Estimated by a model fitted to DFT

Compound, Method, W_sep [J/m2]
Cmmm BiTi8O7(010) on Fm-3m ErSb(100), surrogate r2SCAN+rVV10, 1.22